| compound | space group | theory | result |
|---|---|---|---|
| tetragonal LiAl2Ge | I4/mmm, No. 139 | ML-r²SCAN, quasi-harmonic to first order | r2SCAN-calculated average linear thermal expansivity at room temperature 24 10⁻⁶/K |
| rhombohedral Tb4C2N | R-3m, No. 166 | ML-DFT-r2SCAN | orientation-averaged linear expansion coefficient α(300 K) 8 10⁻⁶/K |